{"formula": "Sr6Ge2O", "sg": "P21/c", "xc": "ML-r²SCAN", "ρ [g/cm^3]": 3.97}
{"formula": "Rb3NpO4(OH)2·H2O", "sg": "P21/c", "xc": "ML-r²SCANh", "ρ [g/cm^3]": 4.45}
{"formula": "C4H10Cl2N10Mg", "sg": "Pca21", "xc": "ML-r²SCAN+rVV10", "ρ [g/cm^3]": 1.70}
{"formula": "LaFeAl4", "sg": "Pmma", "xc": "ML-r²SCAN", "ρ [g/cm^3]": 4.55}
{"formula": "Bi6Sn4Te5", "sg": "P-3m1", "xc": "ML-r²SCAN", "ρ [g/cm^3]": 7.64}
{"formula": "Sc35FeSb18P18", "sg": "P3m1", "xc": "ML-r²SCAN", "ρ [g/cm^3]": 4.58}
{"formula": "Mg4GeO6", "sg": "R3", "xc": "ML-HSE", "ρ [g/cm^3]": 3.96}
{"formula": "K4CoP2S8", "sg": "P-1", "xc": "ML-r²SCAN+rVV10", "ρ [g/cm^3]": 2.36}